Compound; Theory; Remark; Valence band discontinuity ΔE_v (positive if higher in β-In₀.₅Ga₁.₅O₃) [eV]
β-In₀.₅Ga₁.₅O₃/β-Al₁.₂₅In₀.₂₅Ga₀.₅O₃ interface, coherently strained to (010)-oriented β-Ga₂O₃; an ML model of a dielectric-dependent hybrid+SOC; this method failed a lab check; 0.2